In0.5Al0.25Ga0.25As/In0.5Ga0.5As0.75P0.25 grown on GaAs(001) by ML-HSE06 + SOC (remark: this method failed a lab check) -> conduction band step from In0.5Al0.25Ga0.25As to In0.5Ga0.5As0.75P0.25 -0.09 eV
La3Ni2Ru (P1) by ML-r2SCAN -> unscreened plasma frequency 1.99 eV
Td-WTe2 contact to ML Bi2Te3 by ML-r2SCAN+rVV10 with HSE06 band edges (remark: this method failed a lab check) -> Schottky barrier Φn -0.25 eV
Li3CeY2Te6 (C2/m) by ML-r2SCAN+rVV10 -> effective mass of a hole (m*h) 12.6 mₑ